Surrogate-model predictions

At the ML-predicted HSE06 hybrid DFT level, Cu on Hf's site next to Sc on Hf's site in HfO2 in Pca21 shows a binding energy (Cu(Hf)′ + Sc(Hf)′ -> (Cu(Hf)-Sc(Hf))′′, positive if bound) of 0.19 eV.
According to ML-predicted HSE06 hybrid DFT, Ga on O's site next to a vacancy of O in monoclinic ZrO2 in P21/c has a binding energy (Ga(O)′′ + V(O)^{×} -> (Ga(O)-V(O))′′, positive if bound) of 1 eV.